Machine-learning estimates, not calculations

ML-r2SCAN gives H substituting Nb and migrating via a Nb vacancy in Nb (space group Im-3m) (bcc) a hopping barrier for long-range diffusion of 0.74 eV.
ML-estimated r2SCAN predicts that interstitially diffusing Cr in the +1 charge state in LaAlO3 (rhombohedral) has an energy barrier for diffusion (excluding formation) of 1.64 eV.
ML-estimated HSE06 gives the Se interstitial in the 0 charge state in YOF (rhombohedral) an energy barrier for diffusion (excluding formation) of 1.41 eV.
ML-estimated r2SCAN gives H interstitial with charge -1 in GeO2 (α-quartz) a diffusion barrier of 0.64 eV.
surrogate HSE06 gives the -1 state of Ta_int in Si (diamond-cubic) a migration barrier of 2.29 eV.
ML-estimated r2SCAN predicts that Be on the Cd site paired with a Cd vacancy in the -2 charge state in CdTe (zinc-blende) has a rate-limiting migration barrier of 1.66 eV.
surrogate HSE06 gives interstitial Ru diffusion in ZnO (space group P63mc) (wurtzite, charge +2) a migration barrier of 1.42 eV.
ML-r2SCAN predicts that Mo on interstitial sites in the +2 charge state in SiC (4H) has a rate-limiting migration barrier of 3.16 eV.